These calculated values have been blurred a little, so none is exact

monoclinic HfO2, Y_Hf–C_O center by approximate HSE06 -> ε(2-/3-) − Ev 3.49 eV